Estimates, from a fitted model

For each compound: ML-estimated energy gap [eV]; ML-estimated ΔH_f [eV/atom]; ML-estimated atomic volume [Å³]
Cs4MoS5Sn 1.68, -1.1, 34.4
Nb2AgPSe10 1.29, -0.49, 25.0
BeS2 3.21, -0.77, 14.79
Cu2GeSe1.7S1.3 1.25, -0.33, 20.2
LiGa0.4In0.6Te2 1.79, -0.70, 30.7
Al0.22Ga0.78N 3.86, -0.9, 11.24
K3Cu2.96Ag0.04P2 [R-3m] 1.70, -0.37, 23.6
Rb3Sm(AsS4)2 2.25, -1.1, 29.1